These calculated values have been blurred a little, so none is exact.

Note on Sn substituting for Ge at the interface between GaAs and the Ge(110) substrate (1.46×10¹⁴ cm⁻²): shift of the band offsets (GaAs less Ge) with approximate DFT-HSE06 is 0.01 eV.
Note that the approximate r2SCAN with HSE06 band edges hole barrier for the MgEr/Cd2SeTe(001) contact (remark: this method failed its lab check; 4f levels left out) is 1.6 eV.
For the transition level above valence band (-1/-2) of the sulfur–vacancy pair (Vac(C)–S(C)) in diamond (C), approximate DFT-r2SCAN yields 4.3 eV.
[approximate dielectric-dependent hybrid + SOC] The electron barrier from the first layer into the second for the LaScO3/La0.5Y0.5Al0.5Lu0.5O3 interface, coherently strained to (001)-oriented La0.5Y0.5Al0.5Lu0.5O3 (remark: this method failed a lab check: barrier for electrons) is about 0.91 eV.
